compound; space group; method; remark; result
I4/mmm In(110) on F-43m SiC(110); -; ML-r2SCAN+rVV10 with HSE06 band edges; this method failed a lab check; Schottky barrier to the conduction band 0.60 eV
NiRb4TeO6; No. 2; ML-r2SCAN+U; -; formation energy -1.55 eV/atom